Estimates, from a fitted model

Columns: ML-estimated fundamental band gap [eV]; ML-estimated bulk modulus B [GPa]; ML-estimated heat of formation [eV/atom]; ML-estimated volume per atom [Å³]; ML-estimated highest phonon frequency [THz]
EuAsS3 1.58 40.5 -1.15 23.2 11.3
BiOBr₀.₁₈I₀.₈₂ (#129) 1.72 38.4 -1.02 23.8 14.1
Ti0.78In0.54Ga0.46Se2 (I-42d) 0.64 39.6 -0.93 23.6 9.25
C₂GdNaO₆ (#15) 6.06 78 -2.37 11.60 43.6
Rb₀.₁Cs₀.₉PbI₃ 1.85 11.9 -1.07 45.8 3.49
Ag₂Se₀.₅S₀.₅ 0.58 61 -0.13 19.83 8.20
CuFe₀.₉₉Mn₀.₀₁O₂ 1.30 152 -1.33 11.36 20.5
ZnHg₃Cl₄O₂ 2.79 32.2 -0.94 22.3 20.1
Cs₂GeTeBr₆ (#221) 1.61 14.7 -1.21 36.6 6.74
Pr₀.₉₄Y₀.₀₆H₃ 2.19 71 -0.61 10.92 45.3
BaK₂GeSe₄ 2.77 22.5 -1.36 30.7 8.73
MnP₂ 0.38 137 -0.46 13.29 14.9
Zn3(SeO3)3H2O 4.65 40.3 -1.25 12.94 46.5
Zn₀.₉₈Pd₀.₀₂I₂ 3.87 13.8 -0.72 37.4 5.97
EuHgSnTe₄ 1.07 26.7 -0.70 34.3 5.53
Fe₄Hg₁₁P₄Cl₁₆ (#12) 2.13 27.3 -0.74 25.3 14.3
Ba₂V₂S₂O₁₁ 2.35 58 -2.45 14.07 35.9
TlBr₀.₀₃I₀.₉₇ 2.67 18.3 -0.65 37.7 1.46
EuScCuSe3 (Cmcm) 1.38 55 -1.66 22.3 6.96
Cu₇MnS₅Hf (#216) 1.42 92 -0.58 16.09 10.3
Hg₀.₈Zn₀.₂Al₂Se₄ 2.48 44.0 -0.87 24.9 11.7
Co₁.₆₈Ag₀.₃₂O₃ 0.72 154 -1.09 10.01 20.5
Ba₁.₇₄Mg₀.₂₆TiPbO₆ 2.57 136 -2.69 13.73 21.8
Nd1.99Gd0.01O2S 4.35 112 -3.61 18.32 12.5